Estimates only: a machine-learned model predicted what each named method would give, and no value below is a calculation or measurement. Some random noise has been added.

Estimated r²SCAN best-site segregation energy for Ag at an interstitial site sitting between the tantalum film and the germanium (001) surface (remark: an idealized interface): -2.1 eV.
Using estimated r²SCAN, we find that the segregation energy (final minus initial energy as the dopant leaves the semiconductor interior for the best interface site) for an extra Cl atom between lattice sites at the interface of cobalt monosilicide on germanium (111) (remark: an idealized interface) is about -2.5 eV.
The predicted interface segregation energy (lowest-energy interface site minus semiconductor bulk site) for an interface between ScNiSi and silicon (111) containing an interstitial Au atom (remark: an idealized interface), using estimated r²SCAN, is -0.7 eV.
Entry for In occupying one Si site where niobium carbide meets SiGe (110) (remark: an idealized interface): estimated r²SCAN energy of segregation (dopant at the optimal interface site minus dopant in the semiconductor) = about -1.0 eV.
Note that the estimated r²SCAN dopant segregation energy for the In-on-Si substitution at the plane of contact between ScRh (relaxed from COD 2310892) and silicon (001) (remark: an idealized interface) is -1.47 eV.
The table lists the estimated r²SCAN interface segregation energy (referenced to the dopant inside the semiconductor, negative if the best interface site attracts it) for an interface between palladium and silicon (001) containing the C-on-Si substitution (remark: an idealized interface) as -1.0 eV.
Estimated energy of segregation (dopant at the optimal interface site minus dopant in the semiconductor) for Te on a host lattice site at the interface of silicon (001) with an overlayer of a-Al0.6Nd0.4O1.5 (remark: an idealized interface; a learned potential made the glass) (estimated r²SCAN): -0.3 eV.
The short answer is that the estimated r²SCAN energy of segregation (dopant at the optimal interface site minus dopant in the semiconductor) for the Nb interstitial at the interface of Ti3Rh5 (relaxed from COD 1523696) on silicon (110) (remark: an idealized interface) is -2.1 eV.
With exchange and correlation described by estimated r²SCAN, the best-site segregation energy for As on a host lattice site at the boundary between SiGe (001) and a film of chromium (remark: an idealized interface) is -1.19 eV.
The interfacial segregation energy that estimated r²SCAN assigns to Te on a host lattice site at the interface between rhodium (fcc) and SiGe (001) (remark: an idealized interface) is -2.3 eV.
In estimated r²SCAN, the interface segregation energy (lowest-energy interface site minus semiconductor bulk site) associated with one Sc atom in an interstitial position at the interface of Ni3Ge on silicon (111) (remark: an idealized interface) is about -2.1 eV.
